Values estimated by a neural network (not first-principles results)

ML-HSE run on Zn4Te3S(100) (P-43m, #215), from the bulk band edges finished: electron affinity = 3.5 eV
ML-r²SCAN run on FrTlClF3(103) (Pmm2, #25), from the bulk band edges finished: electron affinity = 5.4 eV
ML-r²SCAN run on Mg2V2S7(001) (C2/c, #15), from the bulk band edges finished: electron affinity = 5.4 eV
ML-r²SCAN+rVV10 run on Ba2GeSe2S2(10-1) (P21/m, #11), from the bulk band edges finished: electron affinity = 2.3 eV